Machine-learning estimates, not calculations

When the hexagonal Mg (0001)/hexagonal NbB2 (0001) interface is calculated with surrogate r²SCAN+rVV10, the work of separation per unit area is 3.41 J/m^2.